1. ScNiSi14 (space group No. 123): ML-DFT (r2SCAN) plasma frequency 3.10 eV
2. YAu2Ge2 (space group No. 139): ML-DFT (PBEsol) formation energy -0.49 eV/atom
3. C20H20Br2CuN4O4 (space group No. 2): ML-r²SCAN+rVV10 formation energy -0.19 eV/atom
4. In2Ag2Ir3Ru3W2 (space group No. 160): ML-DFT (r2SCAN) shear modulus 80 GPa